According to ML-r2SCAN+rVV10, amorphous lanthanum aluminum strontium oxynitride (Al/(La+Al+Sr) = 0.22, Sr/(La+Al+Sr) = 0.18, N/(N+O) = 0.16) (remark: a learned potential made the glass) has a formation energy per atom (E<sub>form</sub>) of -3.11 eV atom⁻¹.
At the ML-r2SCAN+rVV10 level, amorphous Nb<sub>0.64</sub>Zr<sub>0.36</sub>O<sub>2.32</sub> (remark: a learned potential made the glass) shows a formation energy per atom (E<sub>form</sub>) of -3.12 eV atom⁻¹.
At the ML-DFT-r2SCAN level, amorphous Al<sub>0.6</sub>Fe<sub>0.25</sub>B<sub>0.15</sub> (remark: a learned potential made the glass) shows a formation energy per atom (E<sub>form</sub>) of 0.01 eV atom⁻¹.
At the ML-r2SCAN+rVV10 level, amorphous Nb<sub>0.57</sub>Ta<sub>0.43</sub>O<sub>x</sub> (remark: a learned potential made the glass) shows a formation energy per atom (E<sub>form</sub>) of -2.91 eV atom⁻¹.
At the ML-r2SCAN+rVV10 level, amorphous Ti78P22 oxide (remark: a learned potential made the glass) shows a formation energy per atom (E<sub>form</sub>) of -3.08 eV atom⁻¹.
At the ML-r2SCAN+rVV10 level, amorphous Ge42Zr18Se16N24 (remark: a learned potential made the glass) shows a formation energy per atom (E<sub>form</sub>) of -0.57 eV atom⁻¹.
At the ML-r2SCAN+rVV10 level, amorphous silicon lanthanum aluminum oxynitride (La/(Si+La+Al) = 0.11, Al/(Si+La+Al) = 0.1, N/(N+O) = 0.19) (remark: a learned potential made the glass) shows a formation energy per atom (E<sub>form</sub>) of -2.67 eV atom⁻¹.
According to ML-r2SCAN+rVV10, amorphous Sn<sub>0.78</sub>In<sub>0.14</sub>W<sub>0.08</sub>O<sub>2.01</sub> (remark: a learned potential made the glass) has a formation energy per atom (E<sub>form</sub>) of -1.78 eV atom⁻¹.
According to ML-r2SCAN+rVV10, amorphous S<sub>0.55</sub>Ag<sub>0.23</sub>Ge<sub>0.22</sub> (remark: a learned potential made the glass) has a formation energy per atom (E<sub>form</sub>) of -0.21 eV atom⁻¹.
According to ML-r2SCAN+rVV10, amorphous Si<sub>0.64</sub>Hf<sub>0.13</sub>Nb<sub>0.12</sub>Zr<sub>0.11</sub>O<sub>2.06</sub> (remark: a learned potential made the glass) has a formation energy per atom (E<sub>form</sub>) of -3.09 eV atom⁻¹.
At the ML-r2SCAN+rVV10 level, amorphous Te<sub>0.56</sub>Si<sub>0.29</sub>Ge<sub>0.15</sub> (remark: a learned potential made the glass) shows a formation energy per atom (E<sub>form</sub>) of 0.05 eV atom⁻¹.
At the ML-r2SCAN+rVV10 level, amorphous Y<sub>0.56</sub>Ta<sub>0.35</sub>Zr<sub>0.09</sub>O<sub>1.9</sub> (remark: a learned potential made the glass) shows a formation energy per atom (E<sub>form</sub>) of -3.58 eV atom⁻¹.
According to ML-DFT-r2SCAN, amorphous Co<sub>0.8</sub>Mo<sub>0.11</sub>Hf<sub>0.09</sub> (remark: a learned potential made the glass) has a formation energy per atom (E<sub>form</sub>) of 0.10 eV atom⁻¹.
At the ML-r2SCAN+rVV10 level, amorphous Si<sub>0.75</sub>H<sub>0.16</sub>O<sub>0.09</sub> (2.219 g/cc) (remark: a learned potential made the glass) shows a formation energy per atom (E<sub>form</sub>) of -0.16 eV atom⁻¹.
According to ML-r2SCAN+rVV10, amorphous Sb<sub>0.51</sub>Te<sub>0.39</sub>Se<sub>0.1</sub> (remark: a learned potential made the glass) has a formation energy per atom (E<sub>form</sub>) of 0.01 eV atom⁻¹.
At the ML-r2SCAN+rVV10 level, amorphous Al<sub>0.78</sub>Hf<sub>0.14</sub>Si<sub>0.08</sub>O<sub>1.61</sub> (remark: a learned potential made the glass) shows a formation energy per atom (E<sub>form</sub>) of -3.28 eV atom⁻¹.